Approximate values from a learned model for materials that may not exist (not first-principles results):

ML-DFT-r2SCAN run on BaCu2Al (space group P63/mmc) finished: solar absorptivity of the opaque material = 38.6 %
ML-DFT-r2SCAN run on La3Y8Ni7Ge9C8 (space group R3m) finished: solar absorptivity of the opaque material = 52.5 %